Estimates for ideal, clean interfaces

1. fcc Co(111)/orthorhombic InI(001) interface: estimated r²SCAN+rVV10 (remark: this method failed a lab check: work of separation) work of separation 1.15 J/m²